These calculated values have been blurred a little, so none is exact

approximate HSE06 predicts that Au on Si's site next to N on Si's site in diamond cubic Si (Fd-3m) has an E_bind for Au_Si⁰ + N_Si⁰ -> (Au_Si-N_Si)⁰ (positive = bound) of 1.53 eV.

approximate HSE06 predicts that the La–vacancy complex (La_Sr–V_Ti) in antiferrodistortive O3SrTi (remark: sensitive to the host's soft mode; the perfect host can distort, which the reference lacks; the host may rearrange around La_Sr–v_Ti(0); La_Sr–v_Ti can rearrange into a lower defect; the host may rearrange around v_Ti(0); v_Ti can rearrange into a lower defect) has an E_bind for neutral pair from neutral constituents (positive = bound) of 2.38 eV.

approximate HSE06 predicts that a vacancy of O next to a vacancy of Sc in cubic Sc2O3 (Ia-3) has an E_bind for V_O²⁺ + V_Sc³⁻ -> (V_O-V_Sc)⁻ (positive = bound) of 2.8 eV.

approximate HSE06 predicts that N on O's site next to S on O's site in wurtzite ZnO (P63mc) (remark: N_O–S_O can rearrange into a lower defect; the host may rearrange around N_O(+3)) has an E_bind for N_O³⁺ + S_O⁰ -> (N_O-S_O)³⁺ (positive = bound) of 1.25 eV.

approximate HSE06 predicts that the S–F complex (S_O–F_i) in baddeleyite-type HfO2 (remark: S_O–F_i can rearrange into a lower defect; the host may rearrange around F_i(0); F_i can rearrange into a lower defect) has an E_bind for S_O²⁺ + F_i⁰ -> (S_O-F_i)²⁺ (positive = bound) of 2.8 eV.

approximate HSE06 predicts that Al on Si's site next to C on Si's site in beta-Si3N4 (P63/m) has an E_bind for Al_Si⁻ + C_Si⁰ -> (Al_Si-C_Si)⁻ (positive = bound) of 0.24 eV.

approximate HSE06 predicts that the N–S complex (N_O–S_O) in α-quartz O2Si has an E_bind for neutral pair from neutral constituents (positive = bound) of 0.09 eV.

approximate HSE06 predicts that the Sn–vacancy complex (Sn_In–V_As) in CuAu-I ordered As2GaIn (P-4m2) (an ordered alloy) has an E_bind for neutral pair from neutral constituents (positive = bound) of 0.16 eV.